Surrogate-model predictions

[ML-HSE06] germanium, substitutional Be on the Ge sublattice paired with Zn at a Ge site: defect-pair binding energy for Be_Ge(-2) + Zn_Ge(-2) + h⁺ → Be_Ge–Zn_Ge(-3) = -0.82 eV
[ML-predicted HSE06] low quartz (SiO2), Nb on Si's site next to interstitial H: Fermi-level-dependent binding energy at the valence band's top = -0.86 eV
[estimated HSE06] HfZrO4 [Pc], K on Zr's site next to interstitial F, an ordered alloy: binding energy of the complex formed via K_Zr(-1) + F_i(-1) → K_Zr–F_i(-2) = 1.39 eV
[ML-predicted HSE06] monoclinic HfO2, one Li atom in an interstitial position and interstitial Cu on neighbouring sites: charge-conserving binding energy for Cu_i(-1) + Li_i(-1) → Cu_i–Li_i(-2) = 0.32 eV